Tl₂Sc₂Se₆ [Immm] by ML-r2SCAN+rVV10 and r2SCAN => hole polaron binding 25.8 meV
Cs₂ZrCl₅F [I4mm] by ML-r2SCAN+rVV10 => hole mass (in the ab plane) 2.46 m_e
CsLiCd2P2 [P-3m1] by ML-r2SCAN+rVV10 => hole mass (along c) 3.8 m_e
Cs₄FrCl₅ [Immm] by ML-r2SCAN+rVV10 shifted to the HSE06 gap => birefringence at long wavelengths 0.0021
CoPS₄ [P1̄] by ML-r2SCAN+rVV10 shifted to the HSE06 gap => onset of direct absorption at 10 per μm 2.27 eV
Na₃Fe(CO₃)(VO₄) [P2₁/m] by ML-r2SCAN+U => distance to the next valence band of its spin 0.004 eV
Hf₃Ni₂Sn₃Pt [P1̄] by ML-DFT-r2SCAN => magnetic moment 0.000 μB per atom
SbAlO₃ [P6₁] by ML-r2SCAN+rVV10 => density 4.67 g/cm³